{"formula": "Hf-terminated SrHfO3(101) (orthorhombic perovskite type) with a Sb(0001) overlayer", "xc": "ML-r2SCAN+rVV10 with HSE06 band edges", "n-SBH [eV]": 3.44}
{"formula": "Al(111) on BeO(11−20) (wurtzite structure)", "xc": "ML-r2SCAN+rVV10 with HSE06 band edges", "n-SBH [eV]": 4.39}
{"formula": "Li2O(111) (antifluorite type) with a Zn(0001) overlayer", "xc": "ML-r2SCAN+rVV10 with HSE06 band edges", "n-SBH [eV]": 4.47}
{"formula": "Mg-terminated KMgF3(001) (cubic perovskite type) with a Ni(111) overlayer", "xc": "ML-r2SCAN+rVV10 with HSE06 band edges", "n-SBH [eV]": 4.71}
{"formula": "Pt(001) on TiO2(110) (rutile structure)", "xc": "ML-r2SCAN+rVV10 with HSE06 band edges", "n-SBH [eV]": 0.69}
{"formula": "HfO2(100) (polar orthorhombic hafnia structure) with a Pd(111) overlayer", "xc": "ML-r2SCAN+rVV10 with HSE06 band edges", "n-SBH [eV]": 2.50}
{"formula": "HfSiO4(100) (zircon type) with a Tl(0001) overlayer", "xc": "ML-r2SCAN+rVV10 with HSE06 band edges", "n-SBH [eV]": 2.10}
{"formula": "MgCO3(10−14) (calcite type) with a V(110) overlayer", "xc": "ML-r2SCAN+rVV10 with HSE06 band edges", "n-SBH [eV]": 2.18}
{"formula": "HfSiO4(100) (zircon type) with a Na(110) overlayer", "xc": "ML-r2SCAN+rVV10 with HSE06 band edges", "n-SBH [eV]": 1.62}
{"formula": "Bi2O3(010) (bismite type) with a Ni(001) overlayer", "xc": "ML-r2SCAN+rVV10 with HSE06 band edges", "n-SBH [eV]": 1.26}
{"formula": "In2O3(11−20) (corundum structure) with a Zn(0001) overlayer", "xc": "ML-r2SCAN+rVV10 with HSE06 band edges", "n-SBH [eV]": -0.59}
{"formula": "Y2SiO5(001) (X2 oxyorthosilicate type) with a CoAl(110) overlayer", "xc": "ML-r2SCAN+rVV10 with HSE06 band edges", "n-SBH [eV]": 3.15}
{"formula": "Ru(0001) on ThO2(111) (fluorite structure)", "xc": "ML-r2SCAN+rVV10 with HSE06 band edges", "n-SBH [eV]": 2.50}
{"formula": "MgTiO3(0001) (ilmenite type) with an Ir(111) overlayer", "xc": "ML-r2SCAN+rVV10 with HSE06 band edges", "n-SBH [eV]": 3.01}
{"formula": "KMgF3(110) (cubic perovskite type) with a Ga(010) overlayer", "xc": "ML-r2SCAN+rVV10 with HSE06 band edges", "n-SBH [eV]": 3.31}
{"formula": "MgO(001) (rock salt type) with a Pd(111) overlayer", "xc": "ML-r2SCAN+rVV10 with HSE06 band edges", "n-SBH [eV]": 4.13}
{"formula": "CaO(110) (rock salt type) with a Li(110) overlayer", "xc": "ML-r2SCAN+rVV10 with HSE06 band edges", "n-SBH [eV]": 1.21}
{"formula": "Hf-terminated SrHfO3(101) (orthorhombic perovskite type) with a Sn(100) overlayer", "xc": "ML-r2SCAN+rVV10 with HSE06 band edges", "n-SBH [eV]": 2.40}
{"formula": "Ga2O3(0001) (corundum structure) with a Sn(100) overlayer", "xc": "ML-r2SCAN+rVV10 with HSE06 band edges", "n-SBH [eV]": 1.39}
{"formula": "Y(0001) on PbF2(111) (fluorite structure)", "xc": "ML-r2SCAN+rVV10 with HSE06 band edges", "n-SBH [eV]": 1.74}
{"formula": "CaTiO3(001) (orthorhombic perovskite type) with an Au(001) overlayer", "xc": "ML-r2SCAN+rVV10 with HSE06 band edges", "n-SBH [eV]": 0.78}
{"formula": "KMgF3(110) (cubic perovskite type) with a Cu(111) overlayer", "xc": "ML-r2SCAN+rVV10 with HSE06 band edges", "n-SBH [eV]": 3.55}
{"formula": "BN(0001) (layered boron nitride structure) with a Na(110) overlayer", "xc": "ML-r2SCAN+rVV10 with HSE06 band edges", "n-SBH [eV]": 1.53}
{"formula": "ZrO2-terminated BaZrO3(001) (cubic perovskite type) with a Fe(110) overlayer", "xc": "ML-r2SCAN+rVV10 with HSE06 band edges", "n-SBH [eV]": 1.34}